C30H26Hf12Ta2 (P-1)
functional: ML-r2SCAN+SOC
k-linear conduction-band spin-splitting coefficient: 0.0000 eV Å